Estimates from a network trained on simulations (not first-principles results)

At the ML-r2SCAN shifted to the HSE06 gap level, Ag5PO4S (space group No. 129) shows an optical absorption coefficient for vertical transitions at a wavelength of 589 nm of 0.9 per μm.